These calculated values have been blurred a little, so none is exact

* hexagonal BN, defect pair of a C-for-B substitution and a Mg-for-B substitution (CB–MgB): approximate HSE06 hybrid DFT binding energy (positive if they attract) (C_B(+1) + Mg_B(0) → C_B–Mg_B(+1)) 0.65 eV
* Si2N2O in Cmc2_1, migration of the As interstitial, orthorhombic, -1 charge state: approximate HSE06 hybrid DFT migration barrier (along [0 0 1]) 0.54 eV
* MgO in Fm-3m, migration of the Fe interstitial, rock-salt, neutral, unpaired electrons: 2: approximate r2SCAN meta-GGA migration barrier (in all three dimensions) 0.03 eV
* wurtzite AlN in P6_3mc, defect pair of a Ge-for-Al substitution and a vacant Al site (GeAl–VAl): approximate HSE06 hybrid DFT transition level above valence band (+2/+1) 0.3 eV
* α-Al2O3, defect pair of a Ca-for-Al substitution and a Ge-for-Al substitution (CaAl–GeAl): approximate HSE06 hybrid DFT binding energy (positive if they attract) (Fermi level at mid-gap) 0.8 eV
* Si-I, defect pair of B at a substitutional site and Te at a substitutional site (BSi–TeSi): approximate HSE06 hybrid DFT transition level above valence band (+1/0) 0.83 eV
* rutile GeO2 in P4_2/mnm, defect pair of an Al-for-Ge substitution and a Sb-for-Ge substitution (AlGe–SbGe): approximate HSE06 hybrid DFT binding energy (positive if they attract) (Fermi level at the valence band's top) -0.08 eV
* Ni in Fm-3m, vacancy-mediated Ru diffusion on the Ni sublattice, fcc: approximate r2SCAN meta-GGA migration barrier (in all three dimensions) 1.01 eV
* zinc-blende AlAs in F-43m, O on As's site next to a vacancy of Al: approximate HSE06 hybrid DFT (remark: v_Al can rearrange into a lower defect) binding energy (positive if they attract) (O_As(+1) + v_Al(-2) → O_As–v_Al(-1)) 2.47 eV
* TaN in P-6m2, vacancy-mediated Ge diffusion on the Ta sublattice, WC-type: approximate r2SCAN meta-GGA migration barrier (within the (0 0 1) plane) 2.53 eV
* zircon-type HfSiO4, defect pair of a F-for-O substitution and a vacant Hf site (FO–VHf): approximate HSE06 hybrid DFT (remark: F_O–v_Hf(-5) has rearranged away from the named sites; the host may rearrange around F_O–v_Hf(-5); F_O–v_Hf(-5) may not be converged) transition level above valence band (-3/-5) 6.8 eV
* monoclinic HfO2, defect pair of a C-for-O substitution and a F-for-O substitution (CO–FO): approximate HSE06 hybrid DFT binding energy (positive if they attract) (C_O(+3) + F_O(+1) → C_O–F_O(+4)) -0.29 eV
* 4H-SiC in P6_3mc, defect pair of a Sc-for-Si substitution and a vacant C site (ScSi–VC): approximate HSE06 hybrid DFT binding energy (positive if they attract) (Sc_Si(-1) + v_C(+1) → Sc_Si–v_C(0)) 2.63 eV
* beta-Ga2O3 in C2/m, defect pair of a Cl-for-O substitution and a Hf-for-Ga substitution (ClO–HfGa): approximate HSE06 hybrid DFT binding energy (positive if they attract) (between neutral defects) -0.31 eV
* alpha-quartz SiO2, defect pair of a Ga-for-Si substitution and a Mg-for-Si substitution (GaSi–MgSi): approximate HSE06 hybrid DFT transition level below conduction band (-1/-2) 4.09 eV
* wurtzite ZnO in P6_3mc, defect pair of a Si-for-Zn substitution and a vacant Zn site (SiZn–VZn): approximate HSE06 hybrid DFT transition level above valence band (+2/+1) 0.12 eV